Estimates from a network trained on simulations for possibly hypothetical materials (not calculations)

Calculations on amorphous Sn80In14P6 oxide with ML-r2SCAN with HSE06's shift (remark: a learned potential made the glass; this method failed a lab check) yield an estimated Tauc bandgap Eg of 2.3 eV.
With ML-r2SCAN with HSE06's shift, we obtain for a-La0.85Ga0.08Si0.07Ox (remark: a learned potential made the glass; this method failed a lab check) an estimated Tauc bandgap Eg of 5.0 eV.
With ML-r2SCAN with HSE06's shift, we obtain for a-Hf0.58Ta0.34Nb0.08Ox (remark: a learned potential made the glass; this method failed a lab check) an estimated Tauc bandgap Eg of 4.6 eV.
Calculations on amorphous Ta53Ti24Hf12Nb11 oxide with ML-r2SCAN with HSE06's shift (remark: a learned potential made the glass; this method failed a lab check) yield an estimated Tauc bandgap Eg of 4.3 eV.
With ML-r2SCAN with HSE06's shift, we obtain for a-Se0.76Nb0.15Mg0.09 (remark: a learned potential made the glass; this method failed a lab check) an estimated Tauc bandgap Eg of 1.5 eV.
With ML-r2SCAN with HSE06's shift, we obtain for a-Se0.56Sb0.24S0.2 (remark: a learned potential made the glass; this method failed a lab check) an estimated Tauc bandgap Eg of 1.3 eV.
Calculations on amorphous Se57Nb43 oxide with ML-r2SCAN with HSE06's shift (remark: a learned potential made the glass; this method failed a lab check) yield an estimated Tauc bandgap Eg of 4.0 eV.
Calculations on a-Al0.86Zr0.14Ox with ML-r2SCAN with HSE06's shift (remark: a learned potential made the glass; this method failed a lab check) yield an estimated Tauc bandgap Eg of 5.6 eV.